This document contains no calculations or measurements, only machine-learned estimates of what each named method would give. Some random noise has been added.

For reference, the surrogate HSE trapping energy (energy released when the neutral cluster binds one more neutral interstitial) for the complex formed when a single Cu interstitial joins a complex of one vacancy and one B on adjoining lattice sites in diamond-cubic Ge (Fd-3m) is 3.5 eV.
Applied to a layer of Pb(001) on a substrate of Fe2P-type Pd$_2$Si(10$\bar{1}$1) with an amount of C equivalent to 0.57 ML sandwiched between them (remark: not checked against measurements), surrogate r²SCAN gives the work of separation as 0.92 J/m^2.
For the segregation energy (best interface site versus semiconductor bulk, negative values favour pile-up) for the Cl interstitial at the interface of Hf on Ge(110) (remark: an idealized interface), the surrogate r²SCAN value is about -3.24 eV.
Q: What is the surrogate r²SCAN best-site segregation energy (interface minus semiconductor interior) for one Co atom in an interstitial position placed at the NiGa (CsCl type)-on-Si(100) interface (remark: an idealized interface)? A: -1.7 eV.
For a system consisting of shcherbinaite-type V$_2$O$_5$(001) covered first with P at 0.14 monolayer coverage and then with Cu(111) (remark: not checked against measurements), the surrogate r²SCAN interfacial work of separation is 0.51 J/m^2.
Note on F on O's site next to Hf on Y's site in cubic Y2O3 (Ia-3): binding energy (energy cost of separating the pair) for neutral pair from neutral constituents with surrogate HSE is 0.23 eV.
Method: surrogate r²SCAN; property: interfacial segregation energy (energy at the preferred interface site, taking the semiconductor interior as zero); structure: interstitial F at the interface of V$_3$Ge (relaxed from COD 1538974) on Si(111) (remark: an idealized interface); value: -0.6 eV.
Going by surrogate HSE, the binding energy (positive if they attract) (between neutral defects) for an Au_Hf-Zr_Si pair in hafnon (HfSiO4) should be 0.36 eV.
In this work, the binding energy (neutral pair from neutral constituents, positive = bound) for the Cl–Ni complex (Cl(i)–Ni(i)) in cubic boron arsenide (No. 216) at the surrogate HSE level is 0.7 eV.
In surrogate r²SCAN, the interface segregation energy (referenced to the dopant inside the semiconductor, negative if the best interface site attracts it) associated with the Sb_Si substitutional defect at the interface between ZrSi$_2$ and SiGe(100) (remark: an idealized interface) is -1.2 eV.
In the case of the Te–B complex (Te_O–B_In) in cubic In2O3, the association energy for neutral pair from neutral constituents (energy released on pairing) from surrogate HSE is 1.87 eV.
The binding energy (positive if they attract) (between neutral defects) for a defect pair of a lithium interstitial defect and a palladium interstitial defect in cubic Sc$_2$O$_3$, according to surrogate HSE, is 1.2 eV.
